Rough figures, taken from calculations and perturbed at random

Crystal	Space group	Case	Functional	Result
4H-SiC	P63mc	vanadium on the Si site neighboring Ge on the Si site	approximate DFT-HSE06	(1+/0) thermodynamic transition level above the valence band edge 0.74 eV
monoclinic ZrO2	P21/c	C on O's site next to Ta on Zr's site	approximate DFT-HSE06	(5+/1−) thermodynamic transition level above the valence band edge 3.07 eV
α-quartz SiO2	-	C on the O site neighboring B on the Si site	approximate DFT-HSE06	(0/1−) thermodynamic transition level above the valence band edge 5.59 eV
wurtzite GaN	P63mc	interstitial Be atom neighboring Sc on the Ga site	approximate DFT-HSE06	E_bind (> 0 is attractive) for neutral defects 0.22 eV
sapphire (Al2O3)	-	O vacancy neighboring N on the O site	approximate DFT-HSE06	E_bind (> 0 is attractive) for N_O× + V_O•• -> (N_O–V_O)•• 0.38 eV
zircon-type HfSiO4	-	antisite Si on the Hf sublattice neighboring F on the O site	approximate DFT-HSE06	(0/1−) thermodynamic transition level above the valence band edge 5.33 eV
wurtzite AlN	P63mc	interstitial N	approximate DFT-HSE06	(3+/2+) thermodynamic transition level above the valence band edge 0.15 eV
cubic MgO	Fm-3m	N on the O site neighboring F on the O site	approximate DFT-HSE06	(2+/1+) thermodynamic transition level below the conduction band edge 5.56 eV